Formula; Space group; Theory; Average elastic wave velocity vm [km/s]
tetragonal NaBiTeS; P4/nmm, #129; ML-DFT-r2SCAN; 2.07
tetragonal FIn3As2Se2; P-4m2, #115; ML-HSE06+D3; 1.92
monoclinic DyPbO4Cl; P21/c, #14; ML-DFT-r2SCAN; 2.37
cubic Pd2Se; F-43m, #216; ML-DFT-r2SCAN; 1.63